The numbers that follow are not calculations or measurements: all are machine-learned estimates of what the specified method would give. Some random noise has been added.

For the Te-on-O substitution directly beside the H-on-O substitution in θ-Al2O3, we find the ML-HSE06 pair binding strength (energy by which the neutral pair lies below its separate neutral constituents) to be -0.1 eV.
The ML-r2SCAN value of the segregation energy per atom (most stable interface position minus a position inside the semiconductor) for the W interstitial at the Yb/SiGe(001) interface (remark: an idealized interface) is about -2.5 eV.
If you need the relaxed interfacial work of separation for Ta(110) on ZrO2-ended BaZrO3(001) (cubic perovskite structure) with S at a coverage of 1/4 ML trapped beneath the film (remark: not checked against measurements), ML-r2SCAN gives 0.6 J/m2.
Within the ML-HSE06 approximation, the binding energy (drop in energy from two distant neutral defects to one neutral pair) for a pair of adjacent defects in zinc-blende GaAs comprising the V_As defect and Hf at a site normally held by Ga takes the value 1.7 eV.
The short answer is that the ML-r2SCAN relaxed separation energy per unit area for a layer of CuZn(110) on a substrate of Co2Si-type Ni2Si(210) with 4.8 atoms/nm² of C sandwiched between them (remark: not checked against measurements) is 2.4 J/m².
For one Zr atom in place of a host Hf atom and a vacant O site in adjacent positions in the HfSiO4 lattice, ML-HSE06 gives the neutral-state binding energy as 0.1 eV.
